Estimated by a model fitted to DFT

Within surrogate HSE06, O on the S sublattice in the first coordination shell of Hf on the W sublattice in bulk 2H-WS2 is found to have a binding energy of the pair in charge state -2 of 0.45 eV. A substitutional silver dopant next to interstitial vanadium in c-elemental silicon was studied in ML-predicted HSE06, where its Eb (Ag_Si[−] + vanadium_i[+] -> (Ag_Si-vanadium_i)[0], positive = bound) equals 1.85 eV. A complex of substitutional Nb on the Al sublattice and Sr at an Al site in zinc-blende AlAs was studied in surrogate HSE06, where its stabilization energy of the pair in Nb_Al(+1) + Sr_Al(-1) → Nb_Al–Sr_Al(0) equals 0.5 eV. Within surrogate HSE06, Be on Al's site next to interstitial N in rhombohedral perovskite LaAlO3 (remark: shallow levels aren't counted) is found to have a +2/+1 charge-state transition energy above the VBM of 1.13 eV. Diffusing Mo interstitials, q = +4 in bixbyite In2O3 was studied in ML-estimated r2SCAN, where its migration enthalpy equals 1.73 eV. A complex of P in place of one O atom and Y substituting for Mg in rock-salt MgO was studied in ML-HSE06, where its binding energy evaluated at mid-gap equals 0.71 eV. A N_i interstitial beside substitutional arsenic on the silicon sublattice in α-quartz SiO2 was studied in surrogate HSE06 (remark: shallow levels aren't counted), where its transition level above valence band (+1/0) equals 1.76 eV. Au on Si's site next to interstitial H in 4H-SiC was studied in estimated HSE06 (remark: shallow levels aren't counted), where its 0/-1 level, VBM-referenced equals 1.24 eV.